Task: estimate the ML-r²SCAN+rVV10 with HSE06 band edges result for cubic Ge(110) covered by monoclinic Ca₃WO₆(010), coincidence cell 3.
Answer: valence-band edge of the film above that of the substrate -4.1 eV

Q: What does ML-r²SCAN+rVV10 with HSE06 band edges give for tetragonal AgScSe₂(110) covered by cubic C(110)?
A: The valence-band edge of the film above that of the substrate is -0.2 eV.